Formula  Method  Remark  Work of separation per unit area [J/m^2]
SrF2(111)/P(010)  ML-r2SCAN+rVV10  this method failed a lab check  0.29
Ti(10-11)/NaYS2(10-14), coincidence cell 3  ML-r2SCAN+rVV10  this method failed a lab check  1.58